Predictions of a model fitted to DFT for possibly hypothetical materials (not first-principles results)

Calculations on Si0.43Al0.39Nb0.18OxNy glass (N/(N+O) = 0.5) with ML-r2SCAN+rVV10 (remark: a learned potential made the glass) yield a density ρ of 3.5 g cm⁻³. With ML-DFT-r2SCAN, we obtain for the a-HfO2/crystalline PtMoC2 interface, with 7 O/nm² at the interface (remark: a learned potential made the glass; this method failed a lab check) an EWF of 4.8 eV. With ML-r2SCAN+rVV10, we obtain for the neutral Br vacancy in Cs2AgBr3 in Pnma, No. 62 (Br-rich conditions) a formation energy E_f of 3.2 eV. Calculations on Si0.68Al0.32OxNy glass (N/(N+O) = 0.55) with ML-r2SCAN with HSE06's shift (remark: a learned potential made the glass; this method failed a lab check) yield a predicted Eg (Tauc) of 5.1 eV. With ML-DFT-r2SCAN, we obtain for KBaP3O9·3H2O in P-1, No. 2 a mh* of 24 m₀. With ML-DFT-r2SCAN, we obtain for a (010) slab of ThNi in Cmcm, No. 63 a WF of 2.8 eV. With ML-DFT-r2SCAN, we obtain for AuGa2/AlP (001) a γ_int of 0.8 J/m². With ML-DFT-r2SCAN, we obtain for In3Ru on amorphous ZrO2 with 7 O/nm² between them (remark: a learned potential made the glass; this method failed a lab check) an EWF of 4.7 eV. With ML-HSE06 + spin-orbit coupling, we obtain for InAs0.1875P0.8125/In0.6875Al0.3125As on In0.125Al0.875As(001) (remark: this method failed a lab check) a hole barrier from InAs0.1875P0.8125 into In0.6875Al0.3125As of -0.2 eV. Calculations on F-doped Ti at 800 K with ML-DFT-r2SCAN yield a Gibbs free energy of grain boundary segregation of -0.2 eV. Calculations on In0.0625Ga0.9375As/MgS0.8125Se0.1875 on GaAs(001) with ML-HSE06 + spin-orbit coupling (remark: this method failed a lab check) yield a hole barrier from In0.0625Ga0.9375As into MgS0.8125Se0.1875 of 2.3 eV. With ML-r2SCAN+U, we obtain for Sc3Cu2CoO9 in P-3m1 a ΔEf of -2.2 eV per atom.